Q: What does ML-HSE06 give for a Sn vacancy (V_{Sn}) in Rh2S3Sn3 (space group R-3) (remark: further charges may be stable)?
A: The ε(1-/0) − Ev is 0.08 eV.

Q: What does ML-HSE06 give for Hg vacancy in HgZn2AlS4 (space group I-42m) (remark: further charges may be stable)?
A: The ε(1-/0) − Ev is 0.52 eV.

Task: estimate the ML-r²SCAN with HSE06 band edges result for a Li atom occupying a Cd lattice site (Li_{Cd}) in CdCu2GeS2Se2 (space group C2) (remark: further charges may be stable).
Answer: ε(1-/0) − Ev 0.04 eV

Q: What does ML-HSE06 give for a Te-on-Pd antisite defect (Te_{Pd}) in MgO6PdTe (space group Pnc2) (remark: further charges may be stable)?
A: The ε(1-/0) − Ev is 2.35 eV.

Task: estimate the ML-HSE06 result for a Sr vacancy (V_{Sr}) in Au2GeS4Sr (space group C2221) (remark: further charges may be stable).
Answer: ε(1-/0) − Ev 0.03 eV

Q: What does ML-HSE06 give for a Si atom occupying a N lattice site (Si_{N}) in BN5Sc4 (space group R-3m) (remark: further charges may be stable)?
A: The ε(1-/0) − Ev is 1.11 eV.

Task: estimate the ML-r²SCAN with HSE06 band edges result for an Al atom occupying a Sc lattice site (Al_{Sc}) in O12Sc2W3 (space group Pbcn) (remark: further charges may be stable).
Answer: ε(1-/0) − Ev 5.76 eV

Task: estimate the ML-r²SCAN+rVV10 with HSE06 band edges result for a Pd atom occupying a Sn lattice site (Pd_{Sn}) in S3SiSn (space group P21/c) (remark: further charges may be stable).
Answer: ε(1-/0) − Ev 1.02 eV

Task: estimate the ML-r²SCAN with HSE06 band edges result for a Be atom occupying a B lattice site (Be_{B}) in B2O3 (space group Ia-3) (remark: further charges may be stable).
Answer: ε(1-/0) − Ev 2.58 eV

Task: estimate the ML-HSE06 result for a Ca atom occupying a Rb lattice site (Ca_{Rb}) in Hf2N3Rb (space group P-3m1) (remark: further charges may be stable).
Answer: ε(1-/0) − Ev 2.53 eV

Q: What does ML-HSE06 give for a Cr atom occupying a Zn lattice site (Cr_{Zn}) in ordered ZnSe0.2S0.8 (space group I-4m2) (remark: further charges may be stable)?
A: The ε(1-/0) − Ev is 2.46 eV.

Q: What does ML-r²SCAN+rVV10 with HSE06 band edges give for a Sb atom occupying a W lattice site (Sb_{W}) in ordered W0.5Mo0.5S2 (space group Cmm2) (remark: further charges may be stable)?
A: The ε(1-/0) − Ev is 0.50 eV.

Q: What does ML-HSE06 give for a C atom occupying a N lattice site (C_{N}) in GaN (space group F-43m) (remark: further charges may be stable)?
A: The ε(1-/0) − Ev is 0.97 eV.

Task: estimate the ML-HSE06 result for interstitial Te in BeSi4HgTe8 (space group C2/c) (remark: further charges may be stable).
Answer: ε(1-/0) − Ev 1.42 eV

Q: What does ML-HSE06 give for Ge on N's site in Ge3N4 (space group Pmmn) (remark: further charges may be stable)?
A: The ε(1-/0) − Ev is 2.36 eV.

Task: estimate the ML-HSE06 result for a Ru-on-O antisite defect (Ru_{O}) in O7RuTa2 (space group C2/c) (remark: further charges may be stable).
Answer: ε(1-/0) − Ev 1.49 eV

Q: What does ML-DD-RSH-CAM give for a N atom occupying a S lattice site (N_{S}) in Ag2CdSSe3Sn (space group Cm) (remark: further charges may be stable)?
A: The ε(1-/0) − Ev is 0.59 eV.

Q: What does ML-HSE06 give for a Fe atom occupying a P lattice site (Fe_{P}) in BP (space group F-43m) (remark: further charges may be stable)?
A: The ε(1-/0) − Ev is 0.99 eV.

Q: What does ML-r²SCAN with HSE06 band edges give for Li on Ga's site in LiGaS2 (space group Pna21) (remark: further charges may be stable)?
A: The ε(1-/0) − Ev is 1.26 eV.

Q: What does ML-DD-RSH-CAM give for an Y atom occupying a Ce lattice site (Y_{Ce}) in CeO5Rh2 (space group Pnma) (remark: further charges may be stable)?
A: The ε(1-/0) − Ev is 0.49 eV.

Q: What does ML-HSE06 give for a Si atom occupying a S lattice site (Si_{S}) in Bi6S17Te3W (space group P63/mmc) (remark: further charges may be stable)?
A: The ε(1-/0) − Ev is 0.79 eV.

Q: What does ML-r²SCAN+rVV10 with HSE06 band edges give for Ni on Hg's site in Hg2ZnS3 (space group Cmc21) (remark: further charges may be stable)?
A: The ε(1-/0) − Ev is 1.44 eV.

Q: What does ML-DD-RSH-CAM give for Th on Sn's site in CdSnF6 (space group R-3) (remark: further charges may be stable)?
A: The ε(1-/0) − Ev is 9.27 eV.

Task: estimate the ML-HSE06 result for a Ru atom occupying a Nb lattice site (Ru_{Nb}) in HfLaNbO5 (space group P21) (remark: further charges may be stable).
Answer: ε(1-/0) − Ev 0.79 eV